Machine-learning estimates, not calculations

When Pnma nickel monosilicide (001)/I4/mcm dizirconium silicide (101) is calculated with estimated r²SCAN+rVV10, the ideal work of separation is 3.95 J/m^2.
We ran estimated r²SCAN+rVV10 on F-43m CuBr(110) on Fd-3m Si(100) and found that its ideal work of separation is 1.19 J/m^2.
We ran estimated r²SCAN+rVV10 on P6_3/mmc ZrNi3(0001)/Fm-3m calcium(111) and found that its ideal work of separation is 2.42 J/m^2.
When I4/mcm cobalt distannide (110)/Pmc2_1 AlGaN2(010) [wurtzite (10-10)] is calculated with estimated r²SCAN+rVV10 (remark: this method failed a lab check: work of separation), the ideal work of separation is 1.41 J/m^2.
When Fd-3m ZrMo2(100) on P-6m2 LiPd(10-10) is calculated with estimated r²SCAN+rVV10, the ideal work of separation is 3.59 J/m^2.
We ran estimated r²SCAN+rVV10 on P-43m Cu3NbSe4(110) on Fd-3m Si(110) and found that its ideal work of separation is 1.15 J/m^2.
We ran estimated r²SCAN+rVV10 on Cmcm Nb2B3(010)/I4/mcm pentamolybdenum trisilicide (101) and found that its ideal work of separation is 4.32 J/m^2.
When I4_1md niobium arsenide (101)/R3m cesium germanium iodide (11-20) is calculated with estimated r²SCAN+rVV10 (remark: this method failed a lab check: work of separation), the ideal work of separation is 0.64 J/m^2.
When I4/mmm ZrAl3(101) on P4/mmm CoPt(101) is calculated with estimated r²SCAN+rVV10, the ideal work of separation is 3.65 J/m^2.
We ran estimated r²SCAN+rVV10 on P6/mmm NbAu2(10-10)/P-62m SrP(10-10) (remark: this method failed a lab check: work of separation) and found that its ideal work of separation is 2.44 J/m^2.
We ran estimated r²SCAN+rVV10 on R-3m arsenic(0001)/P4/mmm platinum manganese (110) and found that its ideal work of separation is 1.64 J/m^2.
When Pm-3m MgPd(110)/Im-3 cobalt triantimonide (110) is calculated with estimated r²SCAN+rVV10 (remark: this method failed a lab check: work of separation), the ideal work of separation is 1.91 J/m^2.
When Imma Ca3GeO(110) on Fm-3m CeO2(111) is calculated with estimated r²SCAN+rVV10, the ideal work of separation is 1.83 J/m^2.
We ran estimated r²SCAN+rVV10 on P6_3/mmc MgMoN2(10-12)/Fm-3m silver bromide (100) and found that its ideal work of separation is 0.75 J/m^2.
When Pm-3m ZrRh3(100)/P6_3/mmc boron nitride (0001) is calculated with estimated r²SCAN+rVV10 (remark: this method failed a lab check: work of separation), the ideal work of separation is 0.88 J/m^2.
When Fd-3m LiGa(100)/P6_3/mmc beryllium(0001) is calculated with estimated r²SCAN+rVV10, the ideal work of separation is 1.82 J/m^2.